Estimates for ideal, clean interfaces

Formula	Functional	Remark	Work of separation W_sep [J m⁻²]
I4/mcm Cr5B3(101) on P4/nmm ZrS(001)	ML-estimated r2SCAN+rVV10	-	2.26
cubic SrZrO₃ (100)/HfO₂ (010) [Pbca] interface	ML-estimated r2SCAN+rVV10	-	1.94
trigonal PtS₂ (0001)/cubic BeSe (111)A interface	ML-estimated r2SCAN+rVV10	-	0.63
Fm-3m Ca(110) on Fd-3m YPt2(111)	ML-estimated r2SCAN+rVV10	-	2.49
Ag(111) on Si-ended W5Si3(110) (W5Si3 structure)	ML-estimated r2SCAN+rVV10	this method has passed no lab check, and failed one on pairs that react	2.07
tetragonal Hf₅Te₄ (110)/cubic YPd₃ (100) interface	ML-estimated r2SCAN+rVV10	-	2.4
hexagonal Tm (0001)/orthorhombic NbB (010) interface	ML-estimated r2SCAN+rVV10	-	3.62
orthorhombic Ba₃P₄ (110)/δ-ZnCl₂ (010) interface	ML-estimated r2SCAN+rVV10	-	1.08
tetragonal Zr₂Si (001)/SiO₂ (001) [I4̄2d] interface	ML-estimated r2SCAN+rVV10	this method failed a lab check: work of separation	3.02
orthorhombic Mo₂C (010)/orthorhombic Zr₃AlN (010) interface	ML-estimated r2SCAN+rVV10	-	4.31
orthorhombic NiSi (001)/cubic Rb₂Te (110) interface	ML-estimated r2SCAN+rVV10	this method failed a lab check: work of separation	0.76
fcc Pb (111)/hexagonal CdS (101̄0) interface	ML-estimated r2SCAN+rVV10	this method failed a lab check: work of separation	0.58
orthorhombic Ag₃Sn (021)/tetragonal SnO₂ (101) interface	ML-estimated r2SCAN+rVV10	this method failed a lab check: work of separation	1.16
β-Mg₂V₂O₇ (001)/zinc-blende AlSb (110) interface	ML-estimated r2SCAN+rVV10	-	0.74
tetragonal FePd (101)/hexagonal Cd (101̄0) interface	ML-estimated r2SCAN+rVV10	-	2.46
monoclinic TaAs₂ (201̄)/β-NaN₃ (011̄2) interface	ML-estimated r2SCAN+rVV10	this method failed a lab check: work of separation	0.38
tetragonal NbPd₃ (101)/cubic CaO (100) interface	ML-estimated r2SCAN+rVV10	this method failed a lab check: work of separation	1.68
OsB₂ (210) (ruthenium diboride structure)/Sc (0001) interface	ML-estimated r2SCAN+rVV10	this method has passed no lab check, and failed one on pairs that react	4.31
tetragonal TiAlN₂ (001) [rock salt (100)]/monoclinic As₂Se₃ (010) interface	ML-estimated r2SCAN+rVV10	this method failed a lab check: work of separation	1.05
1T'-MoTe₂ (001)/cubic AgBr (100) interface	ML-estimated r2SCAN+rVV10	this method failed a lab check: work of separation	0.39
cubic V₃Sn (110)/anti-ThCr2Si2-type Gd₂BiO₂ (101) interface	ML-estimated r2SCAN+rVV10	-	3.05
hexagonal NbB₂ (101̄1)/tetragonal TaAs (101) interface	ML-estimated r2SCAN+rVV10	-	2.35
cubic Co₂MnSi (111)/hexagonal La (0001) interface	ML-estimated r2SCAN+rVV10	-	3.81
rock-salt InTe (100)/chalcopyrite ZnSnSb₂ (110) interface	ML-estimated r2SCAN+rVV10	this method failed a lab check: work of separation	0.56